La4GeInS2 (space group P2/m, no. 10) | ML-r²SCAN+rVV10 | estimated energy band gap 0.00 eV
Ti3LaO6 (space group P2_12_12_1, no. 19) | ML-r2SCAN meta-GGA | estimated energy band gap 0.18 eV